Properties predicted by machine learning (not first-principles results)

- cubic intermetallic Cu₇Zn (Fm3̄m), neutral Cu vacancy, under copper-rich conditions: ML-r2SCAN ΔEf 1.0 eV